Estimates, from a fitted model

Columns: ML-estimated formation enthalpy [eV per atom]; ML-estimated volume per atom [Å³]; ML-estimated highest optical phonon frequency [cm⁻¹]; ML-estimated shear modulus [GPa]
In4O7: -1.82 12.66 646 65
Cu0.92Mg0.1656Co1.9044S4: -0.54 15.39 403 42.5
Li8SnSe6: -1.22 20.0 381 18.6
GaRbO2: -2.14 16.41 739 32.8
LiPO2: -2.33 12.29 1056 20.8
CuPO5H3: -1.55 9.58 3474 25.1
Li3YF6: -3.68 10.71 535 36.1
GdO: -3.13 14.79 293 82